# Approximate values from a learned model for materials that may not exist

- erbium monosilicide/aluminum nitride (0001) Schottky contact: ML-r2SCAN with HSE06 band edges (remark: this method failed a lab check; 4f levels left out) electron barrier 2.06 eV
- InAs/Al0.0625Ga0.9375As0.5P0.5 on InP(001): ML-HSE06 with spin–orbit coupling (remark: this method failed a lab check) hole barrier from the first layer into the second 0.13 eV
- TbIrSi3 [#107]: ML-r²SCAN shear modulus 66 GPa
- amorphous cobalt-iron-boron (77 at.% Co, 8 at.% Fe and 15 at.% B): ML-r²SCAN (remark: a learned potential made the glass; the modulus is about 15% above a fully relaxed glass's) Young's modulus 168 GPa